Surrogate-model predictions for possibly hypothetical materials

[ML-r2SCAN] Au2Pd2Ba3Ge4 (Immm): plasmonic quality −ε1/ε2 at 633 nm = 0.35
[ML-r2SCAN] In6RhBa2 (P-3m1): plasmonic quality −ε1/ε2 at 633 nm = 0.52